Machine-learning estimates, not calculations

Formula, Theory, Remark, Result
LuRh2(110) on NiCl2(0001), ML-predicted r²SCAN+rVV10, this method failed a lab check: work of separation, separation work 0.61 J/m²
TiB(210) on LaH2(110), ML-predicted r²SCAN+rVV10, -, separation work 1.75 J/m²
PdAs2(111) on hexagonal C(0001), ML-predicted r²SCAN+rVV10, -, separation work 0.47 J/m²
Ni2Si(100) on NiSb2(010), ML-predicted r²SCAN+rVV10, -, separation work 2.05 J/m²
Ca2SiO4(100) on BaTe2(112), ML-predicted r²SCAN+rVV10, -, separation work 1.08 J/m²
Ti3B4(001) on KCuO2(110), ML-predicted r²SCAN+rVV10, this method failed a lab check: work of separation, separation work 5.12 J/m²
CuAl2(110) on VB2(10-11), ML-predicted r²SCAN+rVV10, -, separation work 2.33 J/m²
Sb(0001) on an anti-CdI2-structured Nb2C(01−12) substrate, ML-predicted r²SCAN+rVV10, "this method has passed no lab check, and failed one on pairs that react", ideal work of separation (W_sep) 2.16 J/m²
YCu5(10-10) on Cd(0001), ML-predicted r²SCAN+rVV10, -, separation work 1.83 J/m²
TaIr3(110) on Ir3Si(110), ML-predicted r²SCAN+rVV10, -, separation work 5.58 J/m²
NbSb2(10-1) on tetragonal MoO2(001), ML-predicted r²SCAN+rVV10, -, separation work 1.07 J/m²
TiRu(110) on ZrRh3(100), ML-predicted r²SCAN+rVV10, -, separation work 5.05 J/m²